Calculated results with some random noise added

Compound	Space group	Case	Theory	Remark	Result
monoclinic HfO2	P21/c	Ca on Hf's site next to S on O's site	approximate HSE	the host may rearrange around Ca_Hf–S_O(+6); Ca_Hf–S_O(+6) may not be converged; the host may rearrange around Ca_Hf(0); the host may rearrange around S_O(+6); S_O(+6) may not be converged	binding energy ((Ca_{Hf}–S_{O})•••••• formed from Ca_{Hf}× + S_{O}••••••, positive if bound) 2.06 eV
ordered Hf₀.₅Zr₀.₅O₂	Pc	Ga dopant on a Hf site paired with a W dopant on a Hf site (Ga_{Hf}–W_{Hf}), chemically ordered alloy	approximate HSE	some electrons of Ga_Hf–W_Hf(-7) may be the host's own; Ga_Hf–W_Hf(-7) may not be converged; the host may rearrange around Ga_Hf–W_Hf(-7); some electrons of Ga_Hf(-3) may be the host's own; the host may rearrange around Ga_Hf(-3); some electrons of W_Hf(-4) may be the host's own; a level of Ga_Hf–W_Hf may be missing	binding energy ((Ga_{Hf}–W_{Hf})′′′′′′′ formed from Ga_{Hf}′′′ + W_{Hf}′′′′, positive if bound) -0.57 eV